These notes report only estimates from a machine-learned model of what the named methods would give, not calculations or measurements. Some random noise has been added.

Note on the nearest-neighbour pair of Br on a host lattice site and a substitutional Cu atom in Ge: binding energy (separated minus paired, all defects neutral) with estimated HSE06 is 2.1 eV.
Evaluating the neutral binding energy (referenced to the two isolated neutral defects, positive if pairing is favoured) for one Ni atom in an interstitial position as a nearest neighbour of the S-on-Ge substitution in SiGe, ordered as zinc blende (the real alloy is random) with estimated HSE06 gives 0.88 eV.
Method: estimated HSE06; property: interstitial trapping energy (energy before capture minus energy after, neutral charge states throughout); structure: a cluster of two Si substituted next to a vacancy in Ge (Fd-3m) with one Ru atom in an interstitial position attached; value: about 4.9 eV.
In this work, the pair binding strength (energy by which the neutral pair lies below its separate neutral constituents) for substitutional S on the Ge site directly beside Sr occupying one Ge site in Ge at the estimated HSE06 level is 2.3 eV.
We report the estimated HSE06 pairwise binding energy for the 1NN complex of an interstitial W atom with the Zr-on-Ge substitution in Ge (Fd-3m) (remark: all defects neutral) as 2.3 eV.
If estimated HSE06 is used for the Bi3V cluster in Si (Fd-3m) with a single Zr interstitial attached (remark: all defects neutral), the resulting interstitial trapping energy is 1.6 eV.
The pair binding strength (energy by which the neutral pair lies below its separate neutral constituents) for SiGe, ordered as zinc blende (the real alloy is random) with one Li atom in place of a host Ge atom sitting right next to an interstitial F atom, according to estimated HSE06, is about 2.1 eV.
The binding energy (cost of moving the two defects far apart, all species neutral) that estimated HSE06 assigns to the nearest-neighbour configuration of a single Cr interstitial and a single Nb interstitial in Ge is 1.82 eV.
